Approximate values from a learned model for known or invented materials:

Calculations on Tl2LiEuCl6 (Fm-3m, No. 225) with ML-r²SCAN+rVV10 shifted to the HSE06 gap yield a n(0) of 1.97.
With ML-r²SCAN+rVV10 shifted to the HSE06 gap, we obtain for LiTlP2C2 (Cm) a n(0) of 2.89.
Calculations on Cs3Eu(PO4)2 (P-3m1, No. 164) with ML-r²SCAN shifted to the HSE06 gap yield a n(0) of 1.66.
With ML-r²SCAN shifted to the HSE06 gap, we obtain for KScGe2O6 (C2/c) a n(0) of 1.76.
Calculations on TcCl5 (P-1, No. 2) with ML-r²SCAN+rVV10 shifted to the HSE06 gap yield a n(0) of 2.55.
Calculations on RbNiPO4 (P21) with ML-r²SCAN shifted to the HSE06 gap yield a n(0) of 1.60.
With ML-r²SCAN shifted to the HSE06 gap, we obtain for YSnOsO6 (P-31c, No. 163) a n(0) of 2.22.
With ML-r²SCAN shifted to the HSE06 gap, we obtain for SrSiN2 (Pna2_1, No. 33) a n(0) of 2.09.
Calculations on Mg3Ga2Se6 (R3, No. 146) with ML-r²SCAN+rVV10 shifted to the HSE06 gap yield a n(0) of 2.30.
With ML-r²SCAN+rVV10 shifted to the HSE06 gap, we obtain for Ga3SbAs2 (C2, No. 5) a n(0) of 3.50.
With ML-r²SCAN+U+rVV10 shifted to the HSE06 gap, we obtain for SrMgNi(PO4)2 (P-1, No. 2) a n(0) of 1.68.
With ML-r²SCAN shifted to the HSE06 gap, we obtain for Si10P12RhPb (P1, No. 1) a n(0) of 3.75.